Machine-learning estimates, not calculations

Formula, Symmetry, Case, Theory, Result
diamond-cubic Ge, -, C on Ge's site next to Zn on Ge's site, ML-predicted HSE06, energy released by the reaction C_Ge(0) + Zn_Ge(-2) → C_Ge–Zn_Ge(-2) 0.4 eV
monoclinic HfO2, -, Na_i interstitial paired with a Na atom at an interstitial site, ML-HSE06, binding energy for E_F pinned at the host's own trapped hole's level -0.11 eV
hexagonal La2O3, P-3m1, C on La's site next to a vacancy of La, estimated HSE06, binding energy of the -6 complex -0.6 eV
diamond cubic Si, Fd-3m, complex of Ag at a Si site and Zn replacing a Si atom, estimated HSE06, pair binding energy for a Fermi level at mid-gap 1.69 eV
diamond (C), -, N on C's site next to Sr on C's site, estimated HSE06, binding energy of the pair in charge state +2 2.14 eV
m-ZrO2, -, Y on the Zr site beside Si in place of one O atom, estimated HSE06, binding energy evaluated at the conduction band's bottom -0.49 eV
zinc-blende InP, -, first-neighbour pair formed by an empty In lattice site and the Li-on-In substitution, ML-HSE06, energy released by the reaction Li_In(-2) + v_In(-2) → Li_In–v_In(-4) -0.76 eV
InGaZnO4, P2/m, "Sb on In's site next to Zn on Ga's site, an ordered alloy", surrogate HSE06, energy gain upon Sb_In(+2) + Zn_Ga(0) → Sb_In–Zn_Ga(+2) 0.09 eV
"SiGe, ordered as zinc blende (the real alloy is random)", -, V_Ge-Si_i complex, ML-HSE06, defect-pair binding energy for v_Ge(0) + Si_i(0) → v_Ge–Si_i(0) 4.07 eV
rutile SnO2, P42/mnm, nearest-neighbor pair of Sb at a Sn site and C at an O site, ML-estimated HSE06, energy gain upon C_O(-1) + Sb_Sn(+1) → C_O–Sb_Sn(0) 0.91 eV
4H-SiC, -, Al on C's site next to Sn on Si's site, ML-HSE06, binding energy (Fermi level at mid-gap) -0.12 eV
wurtzite GaN, -, Re on Ga's site next to Y on Ga's site, surrogate HSE06, binding energy (positive if they attract) (between neutral defects) 0.24 eV
molybdenite (MoS2), P63/mmc, substitutional Ca on the Mo sublattice next to W at a Mo site, surrogate HSE06, binding energy for E_F pinned at the conduction band's bottom -0.04 eV
c-BN, -, O_N-Cr_i complex, ML-HSE06, pair binding energy for a Fermi level at the conduction band's bottom 1.86 eV
rock-salt MgO, -, Al_Mg-Ti_Mg complex, surrogate HSE06, energy released by the reaction Al_Mg(+1) + Ti_Mg(0) → Al_Mg–Ti_Mg(+1) 0.07 eV
rutile GeO2, -, nearest-neighbour configuration of Nb substituting for Ge and the F_O substitutional defect, ML-estimated HSE06, association energy for F_O(+1) + Nb_Ge(+1) + 2 e⁻ → F_O–Nb_Ge(0) -0.2 eV
zinc-blende GaAs, -, B on Ga's site next to Be on Ga's site, estimated HSE06, binding energy (positive if they attract) (Fermi level at mid-gap) -0.07 eV
α-Al2O3, -, first-neighbour pair formed by Ga substituting for Al and an interstitial N atom, ML-HSE06, binding energy (positive if they attract) (Ga_Al(0) + N_i(+3) → Ga_Al–N_i(+3)) 0.31 eV
β-gallium(III) oxide, -, complex of vanadium at an interstitial site and substitutional N on the O site, surrogate HSE06, pairing energy (positive = bound) for N_O^- + vanadium_i^2+ -> (N_O-vanadium_i)^+ 1.3 eV
wurtzite ZnO, P63mc, In_Zn-Mo_Zn pair, estimated HSE06, energy gain upon In_Zn(+1) + Mo_Zn(+1) → In_Zn–Mo_Zn(+2) -0.41 eV
Si2N2O, Cmc21, O occupying one N site immediately neighbouring Ca on the Si sublattice, surrogate HSE06, binding energy when E_F lies at the conduction band's bottom -0.87 eV
bixbyite In2O3, -, Li on In's site next to interstitial H, estimated HSE06, binding energy of the pair in charge state 0 1.19 eV
zinc-blende ZnSe, -, Ba on Zn's site next to interstitial N, ML-estimated HSE06, binding energy when E_F lies at the valence band's top 0.32 eV
β-Si3N4, -, single La atom replacing Si as a nearest neighbour of Mg occupying one Si site, ML-predicted HSE06, binding energy (positive if they attract) (between neutral defects) 1.59 eV